These calculated values have been blurred a little, so none is exact

Formula; System; Theory; Diffusion barrier (along [0 0 1]) [eV]
HfO2; C interstitial in the +4 charge state, monoclinic; approximate r2SCAN; 0.66